Calculated results with some random noise added

According to approximate r2SCAN, Mo interstitial in the +5 charge state in GeO2 (rutile, unpaired electrons: 1) (remark: r2SCAN's barrier changed by +0.49 eV from the smaller supercell to the larger, so it may not be converged in the cell's size) has a hopping barrier for long-range diffusion (along [0 1 0]) of 2.46 eV.
At the approximate r2SCAN level, Co interstitial carrying total charge +2 in In2O3 (bixbyite, unpaired electrons: 3) shows a migration barrier (in all three dimensions) of 0.73 eV.